Crystal	Method	Remark	Result
interface of zinc oxide with AlxGa1−xN (x = 0.625), strained to GaN (10−10)	ML-HSE06 + SOC	this method failed a lab check	conduction band discontinuity ΔEc (positive if higher in Al0.625Ga0.375N) 1.01 eV
interface of Zn0.6875Cd0.3125S0.3125Se0.6875 with Hg0.0625Zn0.1875Cd0.75S, strained to Ge (110)	ML-HSE06 + SOC	this method failed a lab check	conduction band discontinuity ΔEc (positive if higher in Hg0.0625Zn0.1875Cd0.75S) -0.41 eV
interface of Zn0.5Mg0.5S0.625Se0.375 with GaAs1−xPx (x = 0.875), strained to GaAs (001)	ML-HSE06 + SOC	this method failed a lab check	conduction band discontinuity ΔEc (positive if higher in GaAs0.125P0.875) -0.21 eV
interface of In0.6875Ga0.3125As0.25P0.75 with In0.625Al0.375P0.6875Sb0.3125, strained to InAs0.4375P0.5625 (001)	ML-HSE06 + SOC	this method failed a lab check	conduction band discontinuity ΔEc (positive if higher in In0.625Al0.375P0.6875Sb0.3125) 0.51 eV
In0.5625Al0.4375As0.8125P0.1875/Al0.6875Ga0.3125P0.875Sb0.125 on Si0.6875Ge0.3125(001)	ML-HSE06 + SOC	this method failed a lab check	conduction band discontinuity ΔEc (positive if higher in Al0.6875Ga0.3125P0.875Sb0.125) -0.14 eV
ZnS0.6875Te0.3125/AlP on Ge(110)	ML-HSE06 + SOC	this method failed a lab check	conduction band discontinuity ΔEc (positive if higher in AlP) -0.10 eV
interface of In0.125Al0.875As0.375P0.625 with GaAs1−xSbx (x = 0.1875), strained to GaAs (001)	ML-HSE06 + SOC	this method failed a lab check	conduction band discontinuity ΔEc (positive if higher in GaAs0.8125Sb0.1875) 0.07 eV
InAs0.375P0.0625Sb0.5625/In0.125Al0.5Ga0.375Sb on InAs(110)	ML-HSE06 + SOC	this method failed a lab check	conduction band discontinuity ΔEc (positive if higher in In0.125Al0.5Ga0.375Sb) 0.84 eV
interface of InxGa1−xAs (x = 0.5625) with InxGa1−xP (x = 0.4375), strained to InP (001)	ML-HSE06 + SOC	this method failed a lab check	conduction band discontinuity ΔEc (positive if higher in In0.4375Ga0.5625P) 0.53 eV
Si0.125Ge0.875/AlAs0.375P0.625 on Si0.59375Ge0.40625(001)	ML-HSE06 + SOC	this method failed a lab check	conduction band discontinuity ΔEc (positive if higher in AlAs0.375P0.625) -0.38 eV
interface of cadmium telluride with CdxMg1−xTe (x = 0.5625), strained to CdTe (110)	ML-HSE06 + SOC	this method failed a lab check	conduction band discontinuity ΔEc (positive if higher in Cd0.5625Mg0.4375Te) 0.37 eV
interface of Zn0.375Cd0.3125Hg0.3125Se with In0.1875Al0.25Ga0.5625Sb, strained to InP (001)	ML-HSE06 + SOC	this method failed a lab check	conduction band discontinuity ΔEc (positive if higher in In0.1875Al0.25Ga0.5625Sb) 1.03 eV
interface of AlAs1−xSbx (x = 0.9375) with MgS1−xSex (x = 0.9375), strained to InP (001)	ML-HSE06 + SOC	this method failed a lab check	conduction band discontinuity ΔEc (positive if higher in MgS0.0625Se0.9375) -0.12 eV
interface of gallium arsenide with Al0.25Ga0.75As0.375P0.625, strained to GaAs (001)	ML-HSE06 + SOC	this method failed a lab check	conduction band discontinuity ΔEc (positive if higher in Al0.25Ga0.75As0.375P0.625) 0.15 eV
interface of gallium phosphide with Al0.9375Ga0.0625As0.5P0.5, strained to GaP (001)	ML-HSE06 + SOC	this method failed a lab check	conduction band discontinuity ΔEc (positive if higher in Al0.9375Ga0.0625As0.5P0.5) -0.53 eV
interface of InxAl1−xAs (x = 0.25) with gallium antimonide, strained to Al0.625Ga0.375As0.1875Sb0.8125 (001)	ML-HSE06 + SOC	this method failed a lab check	conduction band discontinuity ΔEc (positive if higher in GaSb) 0.11 eV
interface of Si1−xGex (x = 0.875) with Si1−xGex (x = 0.34375), strained to Ge (001)	ML-HSE06 + SOC	this method failed a lab check	conduction band discontinuity ΔEc (positive if higher in Si0.65625Ge0.34375) -0.51 eV
interface of AlxGa1−xP (x = 0.8125) with In0.3125Al0.4375Ga0.25N, strained to GaN (0001)	ML-HSE06 + SOC	this method failed a lab check	conduction band discontinuity ΔEc (positive if higher in In0.3125Al0.4375Ga0.25N) -0.23 eV
interface of gallium antimonide with GaAs1−xSbx (x = 0.875), strained to GaAs (001)	ML-HSE06 + SOC	this method failed a lab check	conduction band discontinuity ΔEc (positive if higher in GaAs0.125Sb0.875) 0.01 eV
interface of In0.3125Ga0.6875P0.875Sb0.125 with aluminum arsenide, strained to GaAs (001)	ML-HSE06 + SOC	this method failed a lab check	conduction band discontinuity ΔEc (positive if higher in AlAs) -0.10 eV
In0.4375Ga0.5625As0.625P0.375/In0.8125Al0.1875As0.25P0.75 on InP(001)	ML-HSE06 + SOC	this method failed a lab check	conduction band discontinuity ΔEc (positive if higher in In0.8125Al0.1875As0.25P0.75) 0.24 eV
interface of In0.25Al0.125Ga0.625N with aluminum nitride, strained to GaN (0001)	ML-HSE06 + SOC	this method failed a lab check	conduction band discontinuity ΔEc (positive if higher in AlN) 1.72 eV
interface of In0.1875Al0.5625Ga0.25As with indium phosphide, strained to In0.0625Ga0.9375As (001)	ML-HSE06 + SOC	this method failed a lab check	conduction band discontinuity ΔEc (positive if higher in InP) -0.49 eV
Zn0.5625Mg0.4375S0.3125Se0.6875/Al0.25Ga0.75As on In0.5625Al0.4375P(001)	ML-HSE06 + SOC	this method failed a lab check	conduction band discontinuity ΔEc (positive if higher in Al0.25Ga0.75As) -0.07 eV
interface of CdxMg1−xSe (x = 0.6875) with HgxMg1−xSe (x = 0.3125), strained to CdSe0.75Te0.25 (001)	ML-HSE06 + SOC	this method failed a lab check	conduction band discontinuity ΔEc (positive if higher in Hg0.3125Mg0.6875Se) -0.07 eV
interface of GaP1−xSbx (x = 0.5) with Cd0.875Mg0.125S0.8125Se0.1875, strained to InP (110)	ML-HSE06 + SOC	this method failed a lab check	conduction band discontinuity ΔEc (positive if higher in Cd0.875Mg0.125S0.8125Se0.1875) -0.50 eV
In0.375Ga0.625As/In0.125Al0.875As on GaN(001)	ML-HSE06 + SOC	this method failed a lab check	conduction band discontinuity ΔEc (positive if higher in In0.125Al0.875As) 0.42 eV
interface of AlxGa1−xN (x = 0.1875) with In0.3125Al0.375Ga0.3125N, strained to In0.045Ga0.955N (0001)	ML-HSE06 + SOC	this method failed a lab check	conduction band discontinuity ΔEc (positive if higher in In0.3125Al0.375Ga0.3125N) -0.63 eV
GaAs0.5625P0.4375/In0.1875Al0.5Ga0.3125As on GaAs(110)	ML-HSE06 + SOC	this method failed a lab check	conduction band discontinuity ΔEc (positive if higher in In0.1875Al0.5Ga0.3125As) 0.09 eV
interface of GaAs1−xPx (x = 0.125) with aluminum arsenide, strained to In0.375Al0.625As (001)	ML-HSE06 + SOC	this method failed a lab check	conduction band discontinuity ΔEc (positive if higher in AlAs) 0.23 eV
interface of In0.625Al0.375As0.5Sb0.5 with In0.125Al0.625Ga0.25As0.625Sb0.375, strained to GaSb (001)	ML-HSE06 + SOC	this method failed a lab check	conduction band discontinuity ΔEc (positive if higher in In0.125Al0.625Ga0.25As0.625Sb0.375) 0.23 eV
Si0.25Ge0.75/Si0.71875Ge0.1875Sn0.09375 on In0.125Ga0.875As(001)	ML-HSE06 + SOC	this method failed a lab check	conduction band discontinuity ΔEc (positive if higher in Si0.71875Ge0.1875Sn0.09375) -0.28 eV